ML estimates for known or invented materials (not calculations).

Crystal; Symmetry; Functional; Result
Sr2Pd3Ge2; C2/m; ML-DFT (r2SCAN); plasma frequency 3.47 eV
La4AuSb2S; P-3m1; ML-r2SCAN+rVV10; plasma frequency 2.05 eV
CaIrP; I41md; ML-DFT (r2SCAN); plasma frequency 3.38 eV
BaFeRhAs2; R3m; ML-r2SCAN, from the Fermi surface; mean plasma frequency 2.14 eV
TaMo2C2; Pnma; ML-DFT (r2SCAN); plasma frequency 3.90 eV
TaGe3O8; Immm; ML-r2SCAN, from the Fermi surface; mean plasma frequency 2.95 eV
Pb2ScOsO6; Ima2; ML-DFT (r2SCAN); plasma frequency 1.33 eV
Cu2NiIn; Cmcm; ML-DFT (r2SCAN); plasma frequency 6.30 eV
Zr6Mn6CoRu8; I4/mmm; ML-DFT (r2SCAN); plasma frequency 2.91 eV
Hf6PdAl2; P-62m; ML-DFT (r2SCAN); plasma frequency 3.87 eV
Co6Ni2B; P4/mmm; ML-DFT (r2SCAN); plasma frequency 4.35 eV
Sc3RhNi2Zn3; P-62m; ML-DFT (r2SCAN); plasma frequency 3.74 eV
Y2ZrTe4; C2/m; ML-r2SCAN+rVV10; plasma frequency 0.97 eV
Ba5SrPd; Immm; ML-DFT (r2SCAN); plasma frequency 1.57 eV
Y2NiPt3Al2; P3m1; ML-DFT (r2SCAN); plasma frequency 4.67 eV
Sr12Pd5Cu; C2/m; ML-r2SCAN+rVV10; plasma frequency 2.35 eV